Estimated by a model fitted to DFT

Crystal  Space group  Case  Functional  Remark  Result
ZB InP  -  Nb_In-Sr_In pair  ML-HSE06  -  binding energy of the +1 complex 0.73 eV
2H-WS2  P63/mmc  Cl on S's site next to Fe on W's site  ML-predicted HSE06  -  binding energy associated with Cl_S(+1) + Fe_W(0) → Cl_S–Fe_W(+1) 0.29 eV
2H-MoS2  P63/mmc  Al_Mo substitution paired with a Fe_i interstitial  surrogate HSE06  -  binding energy with pair and constituents neutral 3.09 eV
zinc-blende SiGe  F-43m  Mg on the Si site next to a Pt_Ge substitution, an ordered alloy  ML-predicted HSE06  shallow levels aren't counted  transition level above valence band (0/-1) 0.29 eV